Surrogate-model predictions

SiC, Y atom at an interstitial site, q = +3, 3C | ML-estimated r2SCAN | energy barrier for diffusion (excluding formation) 2.91 eV
germanium, -1 state of Si on Ge moving with a neighbouring V_Ge | ML-estimated HSE06 | activation energy for migration 1.12 eV
NiSi2 (Fm-3m), W migration by the vacancy mechanism, fluorite-type, on Si's site, paired with a vacancy of Si | ML-estimated r2SCAN | migration barrier 1.95 eV
YF3, S_F–V_F pair with charge -2, orthorhombic | surrogate r2SCAN | hopping barrier for long-range diffusion 2.09 eV
Ga2O3, Ga-site Lu with an adjacent Ga vacancy [-3], β-phase | ML-predicted r2SCAN | migration energy 2.11 eV
BAs (F-43m), vacancy-assisted Sr on B sites (with V_B) [-4], zinc-blende | ML-predicted HSE06 | migration enthalpy 3.91 eV
garnet Y3Al5O12, C atom at an interstitial site in charge state 0 | ML-estimated HSE06 | migration enthalpy 1.42 eV
CoSi2 (Fm-3m), C_Si bound to a nearest-neighbour Si vacancy, fluorite-type | ML-r2SCAN | migration barrier 2.04 eV
tetragonal ZrO2, Ru on interstitial sites with charge +3 | ML-predicted r2SCAN | migration barrier 2.64 eV
Si, Nb_int [+3], diamond-cubic | estimated r2SCAN | energy barrier for diffusion (excluding formation) 1.68 eV
ZnSe (F-43m), migration of interstitial Ti, zinc-blende, charge +3 | ML-estimated r2SCAN | migration energy 1.44 eV
hexagonal La2O3, +2 state of O-site C with an adjacent O vacancy | ML-estimated HSE06 | energy barrier for diffusion (excluding formation) 1.01 eV